ML-r2SCAN with HSE06 band edges gives the K_Ba defect in Ba1 O6 Pd1 Te1 (P312, no. 149) (remark: further charges may be stable) a (0/1-) acceptor level above the valence band of 0.72 eV.

ML-r²SCAN predicts that As3 Cu2 (R-3c, no. 167) has a ħω_p of 4.74 eV.

ML-r2SCAN+rVV10 gives the AuAl2(111)/ML Bi2Se3 contact an ideal work of separation (unrelaxed) of 0.94 J/m^2.

ML-r²SCAN predicts that Si(100) with a Sc5Pb3 overlayer has an interface energy of 0.16 J/m^2.

ML-r2SCAN+rVV10 with HSE06 band edges predicts that Cu2SiSe3(010)/InP(110) has a valence band lineup (Cu2SiSe3 measured from InP) of 0.49 eV.

ML-r2SCAN with HSE06 band edges predicts that the Cr_Hf defect in Ba4 Hf3 O10 (I4/mmm, no. 139) (growth conditions giving the lowest defect formation energy) (remark: further charges may be stable) has a defect formation energy with E_F halfway between the VBM and CBM of 0.60 eV.

ML-r2SCAN+rVV10 predicts that c-BN(110) with a Ti5Te4(110) overlayer, fit 2 (remark: this method failed a lab check) has a work of separation of 0.51 J/m^2.

ML-r²SCAN gives Hf1 Mg1 O6 Y2 (P2_1/c, no. 14) a bulk modulus B of 164 GPa.

ML-RPBE gives the (112) surface of GdC2 (I4/mmm) a γ_surf of 0.65 J/m^2.

ML-r²SCAN predicts that the In7 Pd7 Rh5 Sc1 Zn7 (010) surface (Cmcm, no. 63) has a γ_surf of 1.14 J/m^2.

ML-r²SCAN predicts that the Lu3Pt/a-SiO2 interface (remark: a learned potential made the glass) has a work of separation W_sep without relaxation of 2.98 J/m^2.

ML-DD-RSH-CAM predicts that the In_Sn defect in In2 S4 Sn1 (Fddd, no. 70) (remark: further charges may be stable) has a (1+/0) donor level above the valence band of 1.08 eV.

ML-r2SCAN, quasi-harmonic to first order gives Cr6 Ni30 Pd5 Tl4 (P-3m1, no. 164) a direction-averaged linear expansion coefficient α_L(300 K) computed with the r2SCAN functional of 13.1 ppm/°C.

ML-r²SCAN predicts that AlGaSb2(001) with a VRh3 overlayer has an interface energy of 0.06 J/m^2.

ML-HSE06 predicts that Hf2 N1 Nb1 O5 (Cm, no. 8) has an ε_∞ of 4.82.

an ML model of a learned potential predicts that amorphous Sr47Ta39Ga10Ti4 oxide has a mass density of 5.62 g/cm3.